| formula | symmetry | theory | result |
|---|---|---|---|
| YbBi13 | Fm-3c | ML-r2SCAN meta-GGA | interband ε2 (3 eV) 11.1 |
| Mg3ScO4 | Cmmm | ML-r2SCAN meta-GGA | lowest plasma frequency 2.70 eV |
| MgTiAu4 | Cmmm | ML-r2SCAN meta-GGA | longitudinal sound speed 3.77 km/s |
| MgZnTe2 | P-4m2 | ML-r²SCAN+rVV10 | Poisson ratio 0.329 |